All results below come from a machine-learned surrogate that estimates what the named method would give; none is a calculation or measurement. Some random noise has been added.

At the ML-predicted HSE06 level, the binding energy (positive if they attract) (between neutral defects) for a S_i-O_Si pair in diamond cubic Si (#227) is 3.0 eV.
Turning to interstitial Au attached to a cluster of one Se substituted next to a vacancy in elemental silicon-I (remark: all defects neutral), the ML-predicted HSE06 incremental interstitial binding energy amounts to 4.9 eV.
The cumulative binding energy that ML-predicted HSE06 assigns to the InAs3V complex in germanium (Ge) (remark: all defects neutral) is 5.5 eV.
ML-predicted HSE06 puts the interstitial detachment energy (cost of moving the added interstitial far from the cluster, all species neutral) for the complex formed when the Co interstitial joins the vacancy-centred MgV cluster in α-germanium at 2.0 eV.
The ML-predicted HSE06 prediction for the binding energy (neutral defects, energy cost of separating the pair) of the Na_Si–N_Ge center in zinc-blende Si0.5Ge0.5 (atomically ordered alloy) is 2.87 eV.
For a system consisting of the complex formed when one Li atom in an interstitial position joins a vacancy decorated with three Bi on adjacent substitutional sites in diamond cubic Si, the ML-predicted HSE06 trapping energy (energy released when the neutral cluster binds one more neutral interstitial) is about 1.24 eV.
[ML-predicted HSE06] The trapping energy (energy released when the neutral cluster binds one more neutral interstitial) for the Ag interstitial added to a monovacancy with four Sn substituted in its first shell in diamond-cubic Ge (Fd-3m) is 1.6 eV.
Modelling substitutional calcium on the germanium site neighboring substitutional chromium on the silicon site in zinc-blende Si0.5Ge0.5 (chemically ordered alloy) with ML-predicted HSE06, one finds that the pair binding energy (neutral defects, energy cost of separating the pair) is 2.31 eV.
We report the ML-predicted HSE06 binding energy (positive if they attract) (between neutral defects) for N at an interstitial site complexed with W at an interstitial site (N_i–W_i) in Si (silicon) as 1.83 eV.
In the ML-predicted HSE06 description of the complex formed when one H atom in an interstitial position joins the N4V cluster in diamond-cubic Ge (Fd-3m), the trap binding energy (last interstitial only, all species neutral, positive if trapped) is 2.6 eV.
Applied to the Ag_i defect added to the dopant-decorated vacancy Bi3V in Ge, ML-predicted HSE06 gives the interstitial binding energy (relative to the existing neutral cluster and a distant neutral interstitial, positive if bound) as 1.50 eV.
The ML-predicted HSE06 sequential binding energy (energy with which the preformed neutral cluster holds one further neutral interstitial) for a dopant-vacancy complex of composition SV in diamond-cubic Ge after capturing one Ta atom in an interstitial position is 3.1 eV.
At the ML-predicted HSE06 level, the binding energy of the complex (> 0 is attractive) for neutral pair from neutral constituents for the vanadium interstitial neighboring Mo at a substitutional site in diamond cubic Si (Fd-3m, cubic) is 2.5 eV.
System: Cd on Ge's site next to interstitial Hf in diamond-cubic Ge (Fd-3m); functional: ML-predicted HSE06; binding energy of the complex (isolated defects minus complex) for neutral defects: about 1.4 eV.
Within ML-predicted HSE06, the binding energy (positive if they attract) (between neutral defects) for a defect pair of Co at an interstitial site and Sc at an interstitial site in zinc-blende SiGe (No. 216, ordered mixed crystal) comes to 1.8 eV.
